Estimates, from a fitted model

# ML-estimated photoelectric work function [electron volts]; ML-estimated heat of formation [eV/atom]; ML-estimated volume per atom [Å³]
BiSbTeO₂ 4.79, -0.97, 20.0
CeO₆ (Pm3̄m) 5.49, -1.44, 15.53
Pb₀.₈₅Sn₀.₁₅ 4.13, -0.03, 30.3
FeC₂ 4.78, 0.31, 8.37
Tm₀.₉Eu₀.₁ 2.85, -0.05, 33.2
ZrS1.72Se0.28 (P-3m1) 5.31, -1.73, 23.0
GaSnTe (R3̄m) 4.59, -0.37, 30.7
Ge₂Pd (Fm3̄m) 4.53, -0.33, 17.13